Hg2OS (space group #156), S-on-Hg antisite | ML-HSE06 (remark: further charges may be stable) | transition level above valence band (+1/0): 0.35 eV
ordered Ga0.5Al0.5Sb (space group #160), Si dopant on a Ga site | ML-r2SCAN+rVV10 with HSE06 band edges (remark: further charges may be stable) | transition level above valence band (+1/0): 1.04 eV
TlTi6V3S18 (space group #12), S vacancy | ML-DD-RSH-CAM (remark: further charges may be stable) | transition level above valence band (+1/0): 1.16 eV
GaAlO3 (space group #155), C dopant on an O site | ML-HSE06 (remark: further charges may be stable) | transition level above valence band (+1/0): 3.04 eV
CsRbAt2O6 (space group Pm), interstitial Rb | ML-HSE06 (remark: further charges may be stable) | transition level above valence band (+1/0): 2.25 eV
C8H9N3O (space group #2), interstitial H | ML-r2SCAN with HSE06 band edges (remark: further charges may be stable) | transition level above valence band (+1/0): 1.95 eV
layered hexagonal MgMoN2, Mn dopant on a Mo site | ML-r2SCAN with HSE06 band edges (remark: further charges may be stable) | transition level above valence band (+1/0): 0.05 eV
La4Sb2Se3 (space group #15), Mn dopant on a La site | ML-r2SCAN+rVV10 with HSE06 band edges (remark: further charges may be stable) | transition level above valence band (+1/0): 0.04 eV